Machine-learning estimates (not calculations)

We ran ML-DFT (r2SCAN) on the Ir2P/ZnTe(001) contact and found that its interface energy is 1.04 J m-2.
When amorphous FeHfW (atomic ratio Fe:Hf:W = 66:28:6) is calculated with ML-DFT (r2SCAN) (remark: a learned potential made the glass), the formation energy E_f is 0.07 eV/atom.
We ran ML-hybrid DFT (HSE06) on NbSn2Bi [Fmmm] and found that its estimated E_gap is 0.00 eV.
We ran ML-hybrid DFT (HSE06) on the (11-23) surface plane of lead titanium oxide PbTiO3 [R-3] (from the bulk band edges) and found that its E_vac − E_VBM is 5.76 eV.
When amorphous Ti22.3Zr11O66.7 is calculated with ML-r2SCAN+rVV10 (remark: a learned potential made the glass), the ρ is 4.50 g/cm3.
We ran ML-DFT (r2SCAN) on Sr4MgAu intermetallic [P21/m] and found that its ωp is 2.25 eV.
When BiScSiO5 [P21/c] is calculated with ML-DFT (r2SCAN), the electronic dielectric constant is 4.15.
We ran ML-DFT (r2SCAN) on Zr2Ni3CuGa2 intermetallic [P3m1] and found that its formation energy is -0.54 eV/atom.
We ran ML-DFT (r2SCAN) on the tantalum niobium indium oxide TaNb2In3O12 [C2/c] (at a temperature of 300 K) and found that its phonon thermal conductivity of the isotopically pure crystal is 2.94 W/(m K).
When the La4Rh3/AlN(0001) contact is calculated with ML-r2SCAN with HSE06 band edges (remark: this method failed a lab check), the electron barrier height is 2.40 eV.
When the rubidium gadolinium sulfide RbGdS2 [R-3m] is calculated with ML-r2SCAN+rVV10, the effective mass of electrons is 0.62 m_0.
When ordered Cu2Cd0.5Zn0.5P8 [P-1] is calculated with ML-r2SCAN+rVV10, the bulk elastic modulus is 83 GPa.
We ran ML-DFT (r2SCAN) on InMo5Al2 intermetallic [P-4m2] and found that its bulk elastic modulus is 203 GPa.
We ran ML-hybrid DFT (HSE06) on K2PuF5 [Pnma] and found that its estimated E_gap is 3.67 eV.
We ran ML-DFT (r2SCAN) on the (100) surface of BiInS2 [P21/m] and found that its surface energy per unit area is 0.27 J m-2.
We ran ML-DFT (r2SCAN) on the (110) surface plane of MgAg3Mo4Pd16 intermetallic [F-43m] and found that its surface energy per unit area is 1.68 J m-2.